Estimates from a network trained on simulations for materials that may not exist (not calculations)

## Ag2InBS4 (I-4), neutral S vacancy, S-rich
ML-r2SCAN meta-GGA results
defect formation energy: 1.89 eV

## Nb2As4S10O5 (P2/m)
ML-r2SCAN meta-GGA results
shear modulus: 7.8 GPa

## Rb3AsSe3 (P213)
ML-HSE06 hybrid DFT results
predicted band gap: 3.07 eV

## ZrCuIn (Cmcm), (011) surface
ML-r2SCAN meta-GGA results
work function: 4.09 eV

## CrTiSc$_{2}$ (I4/mmm)
ML-r2SCAN meta-GGA results
phonon-limited resistivity at 300 K: 99 μΩ cm

## Pnma BaI2(100) on Pbca HfO2(010)
ML-r2SCAN+rVV10 with HSE06 band edges results
valence offset (film less substrate): 2.15 eV

## Nb$_{4}$P$_{3}$ (I4/mmm)
ML-r2SCAN meta-GGA results
bulk modulus: 191 GPa

## FeZnNdO$_{4}$ (R3m), (0001) face
ML-r2SCAN+U results
remark: 4f levels left out
ionization energy: 5.09 eV

## La$_{20.2}$Al$_{14}$Y$_{9.6}$O$_{37.1}$N$_{19.1}$ glass
ML-r2SCAN+rVV10 results
remark: a learned potential made the glass
formation energy: -2.82 eV/atom

## monolayer WSSe (S side down)/Ag (110)
ML-r2SCAN+rVV10 with HSE06 band edges results
remark: this method failed a lab check
electron barrier: 0.29 eV

## Na6O2Te (R32)
ML-r2SCAN meta-GGA results
bulk modulus: 32.2 GPa

## ZnBi$_{2}$Te$_{4}$ (R$\bar{3}$m)
ML-r2SCAN+rVV10 results
static permittivity: 75